Properties predicted by machine learning for materials that may not exist (not first-principles results).

Crystal  Space group  System  Theory  Result
Ti2HfBeMg2Lu2O12  I4_1/acd  -  ML-r²SCAN0  estimated band gap 6.18 eV
CsCa5O(OH)6F5  Pm  -  ML-r²SCAN+rVV10  shear modulus 25.5 GPa
PtRuSnMgY5  P-62m  -  ML-r²SCAN  estimated band gap 0.00 eV
Fe3InTl2O9(11-1)  C2/c  from the bulk band edges  ML-r²SCAN+U  ionization energy 6.33 eV